Machine-learning estimates, not calculations

4H-SiC, beryllium-fluorine pair (Be_i–F_C) by ML-HSE06 => binding energy (positive if they attract) (F_C(+1) + Be_i(0) → F_C–Be_i(+1)) 1.68 eV